Estimated by a model fitted to DFT

Crystal & Space group & Case & Method & Remark & Result \\
\hline
θ-Al2O3 & - & oxygen vacancy defect neighboring tellurium at the oxygen position & estimated DFT-HSE06 & shallow levels aren't counted & transition level above valence band (+3/+2) 0.61 eV \\
cubic Sc2O3 & Ia-3 & Ge on Sc's site next to a vacancy of Sc & ML-DFT-HSE06 & shallow levels aren't counted & transition level above valence band (+2/+1) 0.68 eV \\
orthorhombic HfO2 & Pca21 & cobalt interstitial neighboring tin at the hafnium position & surrogate DFT-HSE06 & shallow levels aren't counted & transition level above valence band (+3/+2) 1.61 eV \\
bixbyite In2O3 & - & yttrium at the indium position neighboring sodium at the indium position & surrogate DFT-HSE06 & shallow levels aren't counted & transition level above valence band (-1/-2) 1.11 eV \\